{"formula": "BaMg₂As₂(0001) [P3̄m1]/MgTa₂O₆(101) [P4₂/mnm] junction", "xc": "ML-r2SCAN+rVV10", "remark": "this method failed a lab check", "work of separation (WoS) [J m⁻²]": 1.0}
{"formula": "MgBr₂(0001) [P3̄m1]/RbAu(110) [Pm3̄m] junction", "xc": "ML-r2SCAN+rVV10", "remark": "this method failed a lab check", "work of separation (WoS) [J m⁻²]": 0.2}
{"formula": "ZrH₂(101) [I4/mmm]/GeSe(100) [Pnma] junction", "xc": "ML-r2SCAN+rVV10", "remark": "this method failed a lab check", "work of separation (WoS) [J m⁻²]": 1.0}
{"formula": "V₃Sn(110) [Pm3̄n]/Cr₂O₃(0001) [R3̄c] junction", "xc": "ML-r2SCAN+rVV10", "remark": "this method failed a lab check", "work of separation (WoS) [J m⁻²]": 3.8}
{"formula": "SrS(100) [Fm3̄m]/HfO₂(100) [P4₂/nmc] junction", "xc": "ML-r2SCAN+rVV10", "remark": "this method failed a lab check", "work of separation (WoS) [J m⁻²]": 1.0}
{"formula": "Na₂PtO₂(001) [Immm]/Cu₂ZnSnS₄(100) [I4̄] junction", "xc": "ML-r2SCAN+rVV10", "remark": "this method failed a lab check", "work of separation (WoS) [J m⁻²]": 0.5}
{"formula": "InOF(011) [Fddd]/YOF(0001) [R3̄m] junction", "xc": "ML-r2SCAN+rVV10", "remark": "this method failed a lab check", "work of separation (WoS) [J m⁻²]": 1.1}
{"formula": "TiO₂(100) [P4₂/mnm]/La₂O₃(110) [Ia3̄] junction", "xc": "ML-r2SCAN+rVV10", "remark": "this method failed a lab check", "work of separation (WoS) [J m⁻²]": 0.9}